Estimates for ideal, clean interfaces

[ML-predicted r²SCAN+rVV10] CrB-type NiB (111)/γ′-Cu3Al (001): W_sep = 2.78 J m-2
[ML-predicted r²SCAN+rVV10] hexagonal Zr5Si3 (0001)/cubic GaAs (111)B (remark: this method failed a lab check: work of separation): W_sep = 2.81 J m-2
[ML-predicted r²SCAN+rVV10] hexagonal Pt2Si3 (0001)/cubic La (111): W_sep = 3.61 J m-2
[ML-predicted r²SCAN+rVV10] P3112 V6C5(0001) on R-3m PdCoO2(0001): W_sep = 5.88 J m-2